Machine-learning estimates, not calculations

FeAl6(111) (Cmcm) with a Ti6O(10-10) (P-31c) overlayer
functional: surrogate r2SCAN+rVV10
ideal work of separation: 3.79 J m⁻²

P6/mmm FeSn(20-21) on I41md NbAs(001)
functional: surrogate r2SCAN+rVV10
ideal work of separation: 3.12 J m⁻²